To the reader: each result here is what a machine-learned model estimates the named functional would give, not a calculation or measurement. Some random noise has been added.

If you need the pair binding energy (neutral pair from neutral constituents, positive means attraction) for a nearest-neighbor Va_O–Sᵢ pair in monoclinic gallium oxide, ML-predicted HSE06 gives 5.8 eV.
We report the ML-predicted r2SCAN+rVV10 work of separation after relaxation for the Mg (0001)/baddeleyite-structured HfO2 (-111) interface after the addition of manganese at 0.80 monolayer coverage (remark: this method failed a lab check: a work of adhesion's change between two substrates) as 1.2 J/m2.
For the binding energy (positive if they attract) (between neutral defects) for a lithium–niobium defect pair (Liᵢ–Nbᵢ) in InGaZnO₄ (P2/m, No. 10, an ordered alloy), the ML-predicted HSE06 value is 0.2 eV.
Entry for Cr (110) in contact with rutile-structured GeO2 (110) across an interface containing chlorine impurities at 7.0e14 cm⁻² (remark: this method failed a lab check: a work of adhesion's change between two substrates): ML-predicted r2SCAN+rVV10 relaxed separation work (lower of the values for leaving the impurity on the film or on the substrate) = 0.42 J/m2.
Q: What is the ML-predicted r2SCAN dopant segregation energy (best interface site relative to the semiconductor interior, negative if the interface is preferred) for the Cu_i defect at the buried interface of Mo3Ge (A15)-covered Si (110) (remark: an idealized interface)? A: -1.5 eV.
